At the ML-HSE level, Sn2SeTe (P21/m) shows an electronic part of the relative permittivity (ε$_{el}$) of 19.4.
According to ML-r²SCAN, Au$_8$La$_2$As (Amm2) has a shear elastic modulus of 23.8 GPa.
According to ML-r²SCAN+rVV10, amorphous Sn7Te93 (remark: a learned potential made the glass) has a density of 5.87 g/cm^3.
At the ML-r²SCAN level, Cu$_2$Co$_3$ (Fd$\bar{3}$m) shows a heat of formation of 0.11 eV per atom.
According to ML-r²SCAN, Pt$_3$Zn on an InAlP$_2$ (001) substrate has an interfacial energy of -0.10 J/m^2.
According to ML-r²SCAN with HSE06 band edges, Li on Be's site in BeTe (P63mc) (in the growth that favours it most) (remark: further charges may be stable) has a formation energy (E$_F$ = E$_g$/2) of -0.25 eV.
At the ML-HSE06+SOC level, In$_{0.625}$Al$_{0.0625}$Ga$_{0.3125}$P/Al$_{0.3125}$Ga$_{0.6875}$As$_{0.625}$P$_{0.375}$ (substrate: AlAs$_{0.125}$Sb$_{0.875}$(110)) (remark: this method failed a lab check) shows a barrier height for electrons going from In$_{0.625}$Al$_{0.0625}$Ga$_{0.3125}$P to Al$_{0.3125}$Ga$_{0.6875}$As$_{0.625}$P$_{0.375}$ of 0.08 eV.
At the ML-r²SCAN level, Au$_3$Re$_3$GaAlCa$_2$Sr$_2$ (R3m) shows a shear elastic modulus of 29.1 GPa.
At the ML-r²SCAN level, Ca3Sn2O7 (P21/c) shows a static dielectric constant ε$_0$ of 15.6.
At the ML-r²SCAN level, the (110) surface of ZrPtZn2 (F-43m) shows a work function Φ of 4.19 eV.
According to ML-HSE, amorphous Si61Al20La19 oxide (remark: a learned potential made the glass) has a predicted band gap including tail states of 5.71 eV.
At the ML-r²SCAN level, As2TeSe2 (C2/m) shows a bulk modulus B of 17.5 GPa.
According to ML-r²SCAN, ordered BaMg$_{0.75}$Zn$_{0.25}$ (Pmm2) has a bulk modulus B of 15.4 GPa.
According to ML-r²SCAN+rVV10, the ML zirconium disulfide/arsenic (0001) interface has an unrelaxed interfacial cleavage energy of 0.31 J/m^2.
According to ML-r²SCAN, Al$_2$Mo$_2$C (P6$_3$/mmc) has an average linear thermal expansivity at T = 300 K of 7.1 ppm/°C.
At the ML-r²SCAN+rVV10 level, the Zn$_3$Mg$_8$SrTe$_{12}$ (1$\bar{1}$1) surface (P1) shows a surface energy per unit area of 0.43 J/m^2.